Task: estimate the ML-r²SCAN+rVV10 with HSE06 band edges result for monolayer phosphorene on Ga(010) (remark: this method failed a lab check).
Answer: Schottky barrier to the conduction band 0.56 eV

Task: estimate the ML-r²SCAN+rVV10 with HSE06 band edges result for monolayer GaS on Pd(100) (remark: this method failed a lab check).
Answer: Schottky barrier to the conduction band 1.15 eV

Task: estimate the ML-r²SCAN+rVV10 with HSE06 band edges result for BiOCl monolayer/VN(100) (remark: this method failed a lab check).
Answer: Schottky barrier to the conduction band -0.39 eV

Q: What does ML-r²SCAN+rVV10 with HSE06 band edges give for WSSe monolayer (Se side down)/RhTe<sub>2</sub> (remark: this method failed a lab check)?
A: The Schottky barrier to the conduction band is 1.48 eV.

Task: estimate the ML-r²SCAN+rVV10 with HSE06 band edges result for HfS<sub>2</sub> monolayer/Ru(11-20) (remark: this method failed a lab check).
Answer: Schottky barrier to the conduction band 0.63 eV

Task: estimate the ML-r²SCAN+rVV10 with HSE06 band edges result for ZrSe<sub>2</sub> monolayer/HfTe<sub>2</sub> (remark: this method failed a lab check).
Answer: Schottky barrier to the conduction band 0.23 eV

Q: What does ML-r²SCAN+rVV10 with HSE06 band edges give for monolayer PbI2 on Zn(0001) (remark: this method failed a lab check)?
A: The Schottky barrier to the conduction band is -0.02 eV.

Task: estimate the ML-r²SCAN+rVV10 with HSE06 band edges result for WSi<sub>2</sub>N<sub>4</sub> monolayer/Co(0001) (remark: this method failed a lab check).
Answer: Schottky barrier to the conduction band 1.01 eV

Task: estimate the ML-r²SCAN+rVV10 with HSE06 band edges result for SnSe monolayer/Sn(100) (remark: this method failed a lab check).
Answer: Schottky barrier to the conduction band 0.72 eV

Q: What does ML-r²SCAN+rVV10 with HSE06 band edges give for WS<sub>2</sub> monolayer/Ag(111) (remark: this method failed a lab check)?
A: The Schottky barrier to the conduction band is 0.42 eV.

Q: What does ML-r²SCAN+rVV10 with HSE06 band edges give for ZrSe<sub>2</sub> monolayer/Ag(111) (remark: this method failed a lab check)?
A: The Schottky barrier to the conduction band is 0.21 eV.

Q: What does ML-r²SCAN+rVV10 with HSE06 band edges give for monolayer SnS2 on ZrC(100) (remark: this method failed a lab check)?
A: The Schottky barrier to the conduction band is 0.14 eV.

Q: What does ML-r²SCAN+rVV10 with HSE06 band edges give for HfS<sub>2</sub> monolayer/Mg(10-10) (remark: this method failed a lab check)?
A: The Schottky barrier to the conduction band is 0.25 eV.

Q: What does ML-r²SCAN+rVV10 with HSE06 band edges give for ZrNCl monolayer/Td-WTe<sub>2</sub> (remark: this method failed a lab check)?
A: The Schottky barrier to the conduction band is 0.21 eV.

Task: estimate the ML-r²SCAN+rVV10 with HSE06 band edges result for WSSe monolayer (Se side down)/Ru(11-20) (remark: this method failed a lab check).
Answer: Schottky barrier to the conduction band 1.04 eV

Q: What does ML-r²SCAN+rVV10 with HSE06 band edges give for monolayer BiOBr on PtTe (remark: this method failed a lab check)?
A: The Schottky barrier to the conduction band is -0.04 eV.

Q: What does ML-r²SCAN+rVV10 with HSE06 band edges give for ZrSe<sub>3</sub> monolayer/TaS<sub>2</sub> (remark: this method failed a lab check)?
A: The Schottky barrier to the conduction band is 1.10 eV.

Task: estimate the ML-r²SCAN+rVV10 with HSE06 band edges result for PdSe<sub>2</sub> monolayer/Os(0001) (remark: this method failed a lab check).
Answer: Schottky barrier to the conduction band 1.10 eV

Q: What does ML-r²SCAN+rVV10 with HSE06 band edges give for GeSe monolayer/AuIn<sub>2</sub>(111) (remark: this method failed a lab check)?
A: The Schottky barrier to the conduction band is 0.81 eV.

Q: What does ML-r²SCAN+rVV10 with HSE06 band edges give for GaSe monolayer/VN(100) (remark: this method failed a lab check)?
A: The Schottky barrier to the conduction band is 0.54 eV.

Q: What does ML-r²SCAN+rVV10 with HSE06 band edges give for MoTe<sub>2</sub> monolayer/ZrSiS (remark: this method failed a lab check)?
A: The Schottky barrier to the conduction band is 1.06 eV.

Task: estimate the ML-r²SCAN+rVV10 with HSE06 band edges result for PtSe<sub>2</sub> monolayer/Zn(10-10) (remark: this method failed a lab check).
Answer: Schottky barrier to the conduction band 0.74 eV

Task: estimate the ML-r²SCAN+rVV10 with HSE06 band edges result for monolayer ZrS3 on Cd(0001) (remark: this method failed a lab check).
Answer: Schottky barrier to the conduction band 0.03 eV

Q: What does ML-r²SCAN+rVV10 with HSE06 band edges give for monolayer HfSe2 on Sc(0001) (remark: this method failed a lab check)?
A: The Schottky barrier to the conduction band is 0.16 eV.